Ba₂ONi₂N₂ (space group Cmce, No. 64); ML-r²SCAN; shear modulus G 29 GPa